Estimates only: a machine-learned model predicted what each named method would give, and no value below is a calculation or measurement. Some random noise has been added.

In this work, the defect-defect binding energy for one Sb atom in place of a host W atom immediately neighbouring Mg occupying one W site in bulk 2H-WSe2 (remark: all defects neutral) at the ML-HSE06 level is 0.9 eV.
Density functional theory with ML-r2SCAN puts the relaxed film-substrate work of separation for Nb(110) on La2O3(0001) (A-type sesquioxide structure) with 6.4e14 atoms/cm² of N where the two meet (remark: not checked against measurements) at about 1.43 J/m2.
In this work, the pairing energy (isolated neutral defects minus neutral pair, positive if bound) for Ge with substitutional H sitting right next to a substitutional C atom at the ML-HSE06 level is about 0.1 eV.
Here the total complex binding energy (summed formation energies of the neutral constituents minus that of the neutral cluster) for the MgZnV cluster in silicon is given by ML-HSE06 as 4.0 eV.
For zircon-type ZrSiO4(101) coated with Bi(0001), with 8.8 atoms/nm² of Mg at the boundary (remark: this method failed a lab check: a work of adhesion's change between two substrates), the work of separation at the ML-r2SCAN+rVV10 level of theory is 1.3 J/m².
In ML-HSE06, the total vacancy-dopant binding energy associated with a vacant site bordered by one Se and two Al in substitutional positions in silicon (remark: all defects neutral) is 5.0 eV.
The ML-HSE06 binding energy (neutral pair relative to its separate neutral parts, positive if bound) for substitutional As on the N site paired with Zr at an interstitial site at nearest-neighbour distance in bulk hexagonal BN is 1.17 eV.
ML-HSE06 | the 1NN complex of Sc at a site normally held by Ga with a single Ti interstitial in GaN | complex binding energy (sum of the two neutral formation energies minus that of the neutral pair) | about 0.9 eV
The value we adopt for the ML-r2SCAN energy of segregation (dopant at the optimal interface site minus dopant in the semiconductor) of an interface between Ru and Ge(110) containing C substituting for Ge (remark: an idealized interface) is -0.9 eV.
ML-r2SCAN | the Tl(0001)/PtSi(011) (MnP structure) junction incorporating B at 0.55 monolayer coverage (remark: not checked against measurements) | relaxed separation work (lower of the values for leaving the impurity on the film or on the substrate) | about 0.9 J/m²
What does ML-HSE06 give for the neutral-pair binding energy (positive when the pair is more stable than its separate neutral parts) of the Zr interstitial taken up by a vacant lattice site in Si (Fd-3m)? about 3.21 eV.
For a system consisting of the Cr(110)/Ni2Si(100) (Co2Si structure) interface with Si impurities at 1.2e15 cm⁻² (remark: this method has passed no lab check, and failed one on pairs that react), the ML-r2SCAN+rVV10 separation energy per unit area (after relaxation, impurity kept on the side that minimizes the energy) is 3.1 J/m².
With ML-r2SCAN, the segregation energy (dopant energy at the best interface site minus that inside the semiconductor) for an interstitial Fe atom at the junction of HfGe2 and Si(110) (remark: an idealized interface) is -2.0 eV.
With ML-HSE06, the pair binding strength (energy by which the neutral pair lies below its separate neutral constituents) for an extra Co atom between lattice sites with the C_i defect as its nearest neighbour in rhombohedral LaAlO3 is 3.85 eV.
In the case of the Fe_i defect at the interface between GdSi and SiGe(110) (remark: an idealized interface), the interface segregation energy from ML-r2SCAN is -3.0 eV.
This section concerns one Cr atom in an interstitial position captured by a vacancy left by a missing Si atom in SiGe, whose defect binding energy (pair and separate parts all uncharged, positive means bound) in ML-HSE06 is 3.1 eV.
